ML estimates for real and hypothetical materials

At the ML-r²SCAN level, Al₂ZnSrS₅ (#19) shows an electronic band gap at the r2SCAN level without SOC of 3.7 eV.

At the ML-r²SCAN level, LiH₃Se₂O₈ (#14) shows an electronic band gap at the r2SCAN level without SOC of 4.5 eV.

At the ML-r²SCAN level, CdNaCsGeCl₆ (#225) shows an electronic band gap at the r2SCAN level without SOC of 2.8 eV.

According to ML-r²SCAN, Li₂BF₅ (#15) has an electronic band gap at the r2SCAN level without SOC of 8.4 eV.

According to ML-r²SCAN, AgBaSbSe₃ (#11) has an electronic band gap at the r2SCAN level without SOC of 0.9 eV.

At the ML-r²SCAN level, K4CuAuP2 (C2/m) shows an electronic band gap at the r2SCAN level without SOC of 1.2 eV.

According to ML-r²SCAN, Bi₁₀Pb₃GeO₂₀ (#12) has an electronic band gap at the r2SCAN level without SOC of 2.3 eV.

According to ML-r²SCAN, Lu₄Cs₂O₇ (#162) has an electronic band gap at the r2SCAN level without SOC of 3.6 eV.

According to ML-r²SCAN, Cs3TlCe2Te6 (C2/m) has an electronic band gap at the r2SCAN level without SOC of 0.4 eV.

At the ML-r²SCAN level, Rb4NiAs4BrO11 (Cc) shows an electronic band gap at the r2SCAN level without SOC of 2.0 eV.

According to ML-r²SCAN, Ga₃NdSrO₇ (#35) (remark: 4f levels left out) has an electronic band gap at the r2SCAN level without SOC of 3.9 eV.

According to ML-r²SCAN, Si₇H₃NO₄Sc (#14) has an electronic band gap at the r2SCAN level without SOC of 1.6 eV.

According to ML-r²SCAN, HfPa₂O₇ (#166) has an electronic band gap at the r2SCAN level without SOC of 3.2 eV.

At the ML-r²SCAN level, RbGeSbTe₃ (#11) shows an electronic band gap at the r2SCAN level without SOC of 0.8 eV.

At the ML-r²SCAN level, C₃₀H₂₈Br₂Se₄O₂Pt (#2) shows an electronic band gap at the r2SCAN level without SOC of 1.8 eV.

According to ML-r²SCAN, BeZrF6 (Fm-3m) has an electronic band gap at the r2SCAN level without SOC of 7.3 eV.

According to ML-r²SCAN, Bi2TiO5 (Cmcm) has an electronic band gap at the r2SCAN level without SOC of 2.2 eV.

At the ML-r²SCAN level, Y2BeAl2O7 (P-421m) shows an electronic band gap at the r2SCAN level without SOC of 5.2 eV.

At the ML-r²SCAN level, GaAsS₃ (#12) shows an electronic band gap at the r2SCAN level without SOC of 1.2 eV.

At the ML-r²SCAN level, AuYO₃ (#167) shows an electronic band gap at the r2SCAN level without SOC of 1.7 eV.

According to ML-r²SCAN, HoCa₃Sb₃ (#198) (remark: 4f levels left out) has an electronic band gap at the r2SCAN level without SOC of 0.9 eV.

According to ML-r²SCAN, AlAgIBr₃ (#1) has an electronic band gap at the r2SCAN level without SOC of 3.7 eV.

According to ML-r²SCAN, C₁₄H₁₆CdF₂O₆S (#15) has an electronic band gap at the r2SCAN level without SOC of 4.1 eV.

According to ML-r²SCAN, P₄O₁₂Si (#6) has an electronic band gap at the r2SCAN level without SOC of 6.3 eV.